Estimated by a model fitted to DFT

[surrogate r2SCAN+rVV10] Pm-3m Cu3Au(110)/Fm-3m DyH2(110) junction: ideal work of separation = 2.41 J/m2
[surrogate r2SCAN+rVV10] C2/c Pd5B2(201)/Pnma TcP3(100) junction (remark: this method failed a lab check: work of separation): ideal work of separation = 2.39 J/m2
[surrogate r2SCAN+rVV10] Cmcm ZrGe2(021)/Pm-3m MgPd(100) junction: ideal work of separation = 2.84 J/m2
[surrogate r2SCAN+rVV10] Pnma SrCaGe(001) on R-3c TeO3(01-12): ideal work of separation = 4.86 J/m2
[surrogate r2SCAN+rVV10] Pnma ZrGe(001)/I4/mcm Ta5Ge3(110) junction: ideal work of separation = 3.28 J/m2
[surrogate r2SCAN+rVV10] Pbam Ru5Si3(110) on Cmc21 Sr2Nb2O7(010) (remark: this method failed a lab check: work of separation): ideal work of separation = 1.41 J/m2
[surrogate r2SCAN+rVV10] Fm-3m Pb(100) on R-3m Bi(01-15): ideal work of separation = 0.66 J/m2
[surrogate r2SCAN+rVV10] Fm-3m LaH2(111)/P6_3/mmc NiSb(10-10) junction: ideal work of separation = 1.47 J/m2
[surrogate r2SCAN+rVV10] P6_3/mmc Zn(0001)/Fm-3m LaMg3(111) junction: ideal work of separation = 2.04 J/m2
[surrogate r2SCAN+rVV10] P4/mmm TiAlN2(001) [rock salt (100)]/P6_3/mmc Nb2GaC(10-10) junction: ideal work of separation = 1.94 J/m2
[surrogate r2SCAN+rVV10] P-62m Pd2Si(11-21)/C2/c SrGa4O7(100) junction (remark: this method failed a lab check: work of separation): ideal work of separation = 1.88 J/m2
[surrogate r2SCAN+rVV10] R-3m RbDyO2(0001) on Fm-3m YN(100): ideal work of separation = 0.23 J/m2
[surrogate r2SCAN+rVV10] Fd-3m LuRh2(111)/R-3c LaAlO3(0001) junction (remark: this method failed a lab check: work of separation): ideal work of separation = 2 J/m2
[surrogate r2SCAN+rVV10] R3c LiTaO3(11-20)/P-3m1 SnSe2(0001) junction: ideal work of separation = 0.32 J/m2
[surrogate r2SCAN+rVV10] Fm-3m Ca(111)/P-3m1 MgAl2C2(0001) junction (remark: this method failed a lab check: work of separation): ideal work of separation = 0.85 J/m2
[surrogate r2SCAN+rVV10] Fm-3m Rb2PbCl6(111)/Immm Rb2PtS2(011) junction: ideal work of separation = 0.59 J/m2
[surrogate r2SCAN+rVV10] P4/mmm CoPt(001)/Pbcn Mo2C(101) junction: ideal work of separation = 4.44 J/m2
[surrogate r2SCAN+rVV10] I4/mmm NbGa3(101)/P-3m1 TiTe2(0001) junction: ideal work of separation = 0.98 J/m2
[surrogate r2SCAN+rVV10] I4_1md TaP(001)/Pm-3m HoMg(110) junction: ideal work of separation = 3.49 J/m2
[surrogate r2SCAN+rVV10] Pb(001) on SrSnO3(001) (orthorhombic perovskite structure) (remark: this method failed a lab check: a work of adhesion's change between two substrates): ideal work of separation = 0.81 J/m2
[surrogate r2SCAN+rVV10] Fm-3m Co2MnGa(110)/R-3m LaCuO2(01-12) junction (remark: this method failed a lab check: work of separation): ideal work of separation = 1.48 J/m2
[surrogate r2SCAN+rVV10] TiAl(101) on VSi-ended V3Si(001) (A15 structure) (remark: this method has passed no lab check, and failed one on pairs that react): ideal work of separation = 4.18 J/m2
[surrogate r2SCAN+rVV10] Cmcm Zr3AlN(001)/Fm-3m Au(111) junction: ideal work of separation = 3.27 J/m2
[surrogate r2SCAN+rVV10] P6_3/mmc WB2(0001)/Cmcm SrSn(111) junction: ideal work of separation = 2.51 J/m2